According to ML-r²SCAN, CaK₂ (C2/m) has a localized surface plasmon resonance quality factor −ε1/ε2 at 633 nm of 3.56.
At the ML-r²SCAN level, Ba₁₄Ge₁₄O₉PbY₁₄ (P4/mbm) shows a stiffness coefficient c13 of 31 GPa.
At the ML-r2SCAN+rVV10 level, C₈H₈BrNO₆ (P-1) shows a ΔE to next CB of 0.07 eV.
According to ML-r2SCAN+rVV10 shifted to the HSE06 gap, LaSb₃Te₆ (P2₁/m) has a predicted offset of the absorption onset above the band gap of 0.236 eV.